- manganese phosphorus triselenide (MnPSe₃) [R3̄]: ML-r2SCAN+rVV10 (remark: without LO-TO splitting) highest phonon wavenumber at q = 0 (without LO–TO splitting) 477 cm⁻¹
- Cd(0001) in contact with SiO₂(0001) (quartz type): ML-r2SCAN+rVV10 with HSE06 band edges electron injection barrier 1.91 eV
- Y₂H₄S [R3̄m], V_Y[0] center, Y-rich conditions: ML-r2SCAN+rVV10 defect formation enthalpy ΔH_f 6.40 eV
- Cs₅Br₄Cl [Immm]: ML-r2SCAN+rVV10 E_form -2.09 eV atom⁻¹